crystal, space group, method, magnitude of the conduction-band spin splitting [meV]
YNaKBr₅, No. 5, ML-r2SCAN with spin–orbit coupling, 0.2